Estimates from a network trained on simulations for real and hypothetical materials (not first-principles results).

We ran ML-DFT-r2SCAN on the (110) face of orthorhombic lutetium tin silicide Lu<sub>2</sub>SnSi<sub>2</sub> (No. 55) and found that its surface energy is 0.96 J/m2.

We ran ML-r2SCAN+rVV10 on amorphous S40Ti33Bi15Pb12 oxide (remark: a learned potential made the glass) and found that its Young's modulus is 52.7 GPa.

When hexagonal titanium tungsten arsenide TiW<sub>2</sub>As<sub>3</sub> (No. 194) is calculated with ML-DFT-PBEsol, the shear modulus is 103 GPa.

We ran ML-DFT-r2SCAN on the (0001) face of trigonal PdIrTeO<sub>6</sub> (No. 163) and found that its surface energy is 0.58 J/m2.

We ran ML-r2SCAN+rVV10 with HSE06 band edges on CuZn(110) on InTaO4(−111) (wolframite structure) and found that its electron barrier is 1.96 eV.

When Nb on Ga's site in InGaP2 (P-4m2) is calculated with ML-DFT-HSE06 (remark: further charges may be stable), the transition level above valence band (+1/0) is 0.58 eV.

When a neutral Ge vacancy in HfPdGe (F-43m) (Ge-rich) is calculated with ML-DFT-r2SCAN, the formation energy is 4.06 eV.

When F on O's site in RbTmO2 (R-3m) is calculated with ML-r2SCAN with HSE06 band edges (remark: further charges may be stable; 4f levels left out), the transition level above valence band (+1/0) is 5.16 eV.